Values estimated by a neural network for possibly hypothetical materials (not simulated directly):

formula, functional, remark, result
Fe61W31B8 metallic glass, ML-DFT (r2SCAN), a learned potential made the glass, ρ 12.1 g/cm3
HfO2–crystalline Hf3Ta interface, ML-DFT (r2SCAN), a learned potential made the glass; this method failed a lab check, effective work function 3.6 eV